{"formula": "AlInAs2(001) [zincblende (100)]/MgAl2O4(100) heterostructure", "xc": "ML-r²SCAN+rVV10 with HSE06 band edges", "valence band offset of the film with respect to the substrate [eV]": 3.68}
{"formula": "trigonal Bi4CrGe6Te15Y", "sg": "P3", "xc": "ML-r²SCAN+rVV10", "estimated E_gap [eV]": 0.63}
{"formula": "tetragonal GeNa4S4", "sg": "P-421c", "xc": "ML-r²SCAN+rVV10", "average electron effective mass [m_e]": 0.51}
{"formula": "monoclinic Au2BiGa2InS7", "sg": "C2/c", "xc": "ML-DFT-r2SCAN", "heat of formation [eV/atom]": -0.52}
{"formula": "glassy SiPTeSe (atomic ratio Si:P:Te:Se = 15:51:22:12)", "xc": "ML-r²SCAN+rVV10", "remark": "a learned potential made the glass", "mass per unit volume [g cm⁻³]": 3.64}
{"formula": "monoclinic C6H14N8O10S", "sg": "C2/c", "xc": "ML-r²SCAN+rVV10", "estimated E_gap [eV]": 4.47}
{"formula": "orthorhombic GeO3Po", "sg": "Pnma", "case": "migration of the Ge vacancy, ion charge: 2, path: the easiest", "xc": "ML-HSE06 on a learned potential's paths", "migration energy ΔEm [eV]": 1.77}
{"formula": "tetragonal CrMo2O9Yb", "sg": "I4122", "xc": "ML-r²SCAN+U and HSE06", "ε(0)": 10.4}
{"formula": "C11H20AuClN2", "sg": "C2/c", "xc": "ML-r²SCAN+rVV10", "heat of formation [eV/atom]": -0.13}
{"formula": "crystalline MoTaN2/a-Al2O3 gate stack", "xc": "ML-DFT-r2SCAN", "remark": "a learned potential made the glass", "unrelaxed interfacial separation energy per unit area [J/m²]": 1.25}
{"formula": "cubic TaN(100)/LuN(100) stack", "xc": "ML-r²SCAN+rVV10 with HSE06 band edges", "remark": "this method failed a lab check", "Schottky barrier Φn [eV]": -0.13}
{"formula": "tetragonal Cs2FH5V", "sg": "I4mm", "xc": "ML-r²SCAN+U+rVV10", "hole effective mass mp* [m_e]": 20.0}
{"formula": "orthorhombic Cd3Na6S8Se4Sn3", "sg": "Cmme", "xc": "ML-r²SCAN+rVV10", "incompressibility [GPa]": 30.2}
{"formula": "rhombohedral Ce3N6U", "sg": "R-3", "xc": "ML-DFT-r2SCAN", "estimated E_gap [eV]": 1.37}
{"formula": "monolayer SnS2 on Ca2N", "xc": "ML-r²SCAN+rVV10", "unrelaxed separation energy per unit area [J/m²]": 2.87}
{"formula": "orthorhombic N4Y3Zr", "sg": "Cmmm", "case": "(021)-oriented surface", "xc": "ML-DFT-r2SCAN", "WF [eV]": 1.68}